Estimated by a model fitted to DFT

| Crystal | Symmetry | Case | Theory | Remark | Result |
|---|---|---|---|---|---|
| 4H-SiC | No. 186 | pair made of Cl substituting for C and Al substituting for Si (Cl<sub>C</sub>–Al<sub>Si</sub>) | ML-DFT-HSE06 | shallow levels aren't counted | E<sub>c</sub> − ε(-/2-) 0 eV |
| Si | - | pair made of interstitial Mn and interstitial H (Mn<sub>i</sub>–H<sub>i</sub>) | ML-estimated DFT-HSE06 | shallow levels aren't counted | E<sub>c</sub> − ε(+/0) 0.47 eV |
| monoclinic HfO<sub>2</sub> | - | pair made of an O interstitial and La substituting for Hf (O<sub>i</sub>–La<sub>Hf</sub>) | ML-estimated DFT-HSE06 | shallow levels aren't counted | E<sub>c</sub> − ε(0/-) 4.43 eV |
| β-Si<sub>3</sub>N<sub>4</sub> | No. 176 | pair made of a Si-on-N antisite and Ca substituting for Si (Si<sub>N</sub>–Ca<sub>Si</sub>) | surrogate DFT-HSE06 | shallow levels aren't counted | E<sub>c</sub> − ε(0/-) 2.81 eV |